Estimates, from a fitted model

Columns: ML-estimated band gap [eV]; ML-estimated volume per atom [Å³]
CuZrW3O12: 2.12, 12.68
KVCl6: 1.61, 26.0
Pb0.92Ag0.08Se: 0.34, 28.2
ZnY4P4S: 1.35, 22.2
Zn0.02Cd0.98S: 2.45, 24.9
Bi0.33Eu0.67FeO3: 1.94, 12.07
InHg4As3.76Br2.24: 1.53, 27.2
Tb0.1Y1.9FeCoO6: 1.53, 11.04
Cs1.8Tl0.2ZrBr6: 3.33, 35.9
Rb2ZnSiS4: 3.99, 27.0
AsPMn: 0.30, 15.04
Tl0.9Cu0.1AgS2: 1.19, 24.2
SrMgSnSe3.76S0.24: 2.04, 28.2
P3As4: 0.18, 21.3
Ga32Ir6S21: 1.92, 18.68
RbNbTe2S7: 1.75, 26.2
Tl0.5In0.8Sn0.5Se2: 1.27, 27.8
Bi3NbS7: 0.99, 23.6
Sr3Ge3AsO8: 2.69, 16.12
CsSb2CuSe4: 1.11, 29.3
Rb3Sm3In4Ge3S18: 2.84, 25.5
BaB2Ti3O10: 3.30, 11.61
Ca2S4Si: 3.70, 24.0
SrY2Se4: 2.38, 27.3
Ca2SnSe2S2: 2.00, 27.2
LiBeBi0.1Sb0.9: 0.93, 17.32
AlFe2P3O12: 3.07, 12.00
BaIr2O6: 0.22, 14.70
BaPdCl4O12: 2.71, 16.03
KHgSbTe3: 0.99, 34.4
La5AgO8: 4.01, 16.33
Bi2CsCuO4: 2.02, 19.81